Predictions of a model fitted to DFT for materials that may not exist:

formula; theory; remark; hole barrier from the first layer into the second [eV]
silicon–Si1−xGex (x = 0.21875) heterointerface, strained to Si0.25Ge0.75 (001); ML-HSE06 with spin–orbit coupling; this method failed a lab check; -0.1
In0.0625Al0.8125Ga0.125N–AlxGa1−xN (x = 0.125) heterointerface, strained to GaN (0001); ML-HSE06 with spin–orbit coupling; this method failed a lab check; -0.4
GaAs1−xPx (x = 0.0625)–AlxGa1−xAs (x = 0.3125) heterointerface, strained to AlAs (001); ML-HSE06 with spin–orbit coupling; this method failed a lab check; 0.2
Cd0.9375Mg0.0625Se0.5625Te0.4375/Hg0.5Mg0.5Se0.625Te0.375 on InP(110); ML-HSE06 with spin–orbit coupling; this method failed a lab check; 0.1